Estimates, from a fitted model

# ML-estimated c-axis length [Å]; ML-estimated shear modulus G [GPa]; ML-estimated Debye θ [K]
Zr2ScAgS6 [P-31c] 13.1 27.2 272
Ti2CdGe [P6_3/mmc] 6.4 54 329
BiKS6Ti2 [R-3m] 20.2 19.9 241
Ir0.2Sn0.8O2 [P4_2/mnm] 5.8 91 494
Ba14Al8Ge3 [R-3] 18.5 12.7 165
Y2GeN2O2 [P6_3/mmc] 9.0 53 427
ordered Ta0.5Nb0.5FeO4 [P4_2/mnm] 8.2 84 518
SmZnP2Pd [P-3m1] 8.7 49.3 298
CaCuNiO9Ti3 [R-3] 14.1 94 609
ScAlB2O6 [R-3] 15.0 111 838
GaSb4Br4 [P6_3] 12.4 8.5 143
SrHN [P6/m] 5.2 26.3 329
HoAu2Si2 [I4/mmm] 10.6 49.5 268
Sm2La3Cu9As7 [P-6] 4.86 45.7 286
SiMo3C [I4/mcm] 7.2 125 486
DyIn5Os [P4/mmm] 7.9 42.4 229